Neural-network predictions (not calculations)

- (107) Ge₃O₆Tm₂ surface (I4/mmm), from the bulk band edges: ML-HSE06 (remark: 4f levels left out) ionization potential (IP) 4.96 eV
- Zn₀.₄₃₇₅Mg₀.₅₆₂₅S₀.₆₈₇₅Te₀.₃₁₂₅/SiGe (Ge content 18.75%) heterojunction on a (001) GaAs substrate: ML-HSE06+SOC (remark: this method failed a lab check) barrier height for electrons going from Zn₀.₄₃₇₅Mg₀.₅₆₂₅S₀.₆₈₇₅Te₀.₃₁₂₅ to Si₀.₈₁₂₅Ge₀.₁₈₇₅ -0.71 eV
- LuMoNbO₆ (P2₁/c): ML-HSE06 predicted E_g 1.61 eV
- SrIrTlF6 (F-43m), Li on Sr's site: an ML model of the study of a defect (r2SCAN, against HSE06's band edges, with one trapped carrier's self-interaction removed) (remark: further charges may be stable) defect formation enthalpy at mid-gap E_F under the growth conditions most favourable to the defect -0.51 eV